Machine-learning estimates, not calculations

ML-estimated r2SCAN+rVV10 run on Sn(100)/LiF(110) interface (remark: this method failed a lab check: a work of adhesion's change between two substrates) finished: W_sep = 0.33 J/m²
ML-estimated r2SCAN+rVV10 run on orthorhombic PdGe(111) on top of hexagonal Tc(10-10) finished: W_sep = 3.77 J/m²